Crystal, Symmetry, System, Theory, Remark, Result
rhombohedral Ac3YO6, R-3, "neutral Ac vacancy, Ac-rich", ML-r2SCAN, -, formation enthalpy 12.3 eV
monoclinic Lu2Si2O7, P2_1/c, F on the O site, "an ML model of the study of a defect (r2SCAN, against HSE06's band edges)", further charges may be stable, "formation energy of the defect with the Fermi level at mid-gap, under growth conditions that favour it 0.4 eV"